A fitted model's guesses for known or invented materials (not simulated directly):

Q: What does ML-r²SCAN+rVV10 give for a film of antifluorite Li₂O(111) on rhombohedral PtTe(0001)?
A: The d_min (film–substrate) is 2.94 angstrom.

Task: estimate the ML-r²SCAN+rVV10 result for P63/mmc Ti3Al(0001) on R3m InGaZnO4(11-20).
Answer: d_min (film–substrate) 1.89 angstrom

Q: What does ML-r²SCAN+rVV10 give for a film of fcc Ag(100) on CaCu5-type YCo₅(112̄1)?
A: The d_min (film–substrate) is 2.61 angstrom.

Task: estimate the ML-r²SCAN+rVV10 result for a film of bcc Cr(110) on cubic Si(111).
Answer: d_min (film–substrate) 2.40 angstrom

Q: What does ML-r²SCAN+rVV10 give for R3m RbIO3(11-20) on R-3m SrCN2(11-20)?
A: The d_min (film–substrate) is 2.40 angstrom.

Task: estimate the ML-r²SCAN+rVV10 result for a film of cubic Na₂S(110) on cubic Cu₃TaSe₄(100).
Answer: d_min (film–substrate) 2.21 angstrom

Task: estimate the ML-r²SCAN+rVV10 result for a film of tetragonal CuAlSe₂(110) on cubic ScN(100).
Answer: d_min (film–substrate) 1.87 angstrom

Task: estimate the ML-r²SCAN+rVV10 result for a film of cubic ZnS(110) on A-type Nd₂O₃(011̄1), lattice match 2.
Answer: d_min (film–substrate) 1.95 angstrom

Task: estimate the ML-r²SCAN+rVV10 result for a film of L10 MnPt(110) on pyrochlore La₂Zr₂O₇(110), lattice match 2.
Answer: d_min (film–substrate) 1.94 angstrom

Task: estimate the ML-r²SCAN+rVV10 result for a film of orthorhombic GdAlO₃(100) on rhombohedral RbLuS₂(101̄1).
Answer: d_min (film–substrate) 2.27 angstrom

Task: estimate the ML-r²SCAN+rVV10 result for a film of rhombohedral Ni₃Se₂(101̄1) on rhombohedral LaAlO₃(101̄1).
Answer: d_min (film–substrate) 1.92 angstrom

Task: estimate the ML-r²SCAN+rVV10 result for a film of fcc Rh(111) on cubic ZrMo₂(111).
Answer: d_min (film–substrate) 2.60 angstrom

Task: estimate the ML-r²SCAN+rVV10 result for a film of cubic Mg₃NF₃(100) on hexagonal ZnO(101̄0).
Answer: d_min (film–substrate) 1.98 angstrom

Task: estimate the ML-r²SCAN+rVV10 result for P63mc CdSe(0001)B on Fm-3m MnSe(100).
Answer: d_min (film–substrate) 2.71 angstrom

Q: What does ML-r²SCAN+rVV10 give for Pmmn Cu3Ge(001) on F-43m GaAs(110)?
A: The d_min (film–substrate) is 2.37 angstrom.

Task: estimate the ML-r²SCAN+rVV10 result for a film of hexagonal Nb₅N₆(0001) on orthorhombic FeAl₃Si₂(001).
Answer: d_min (film–substrate) 2.14 angstrom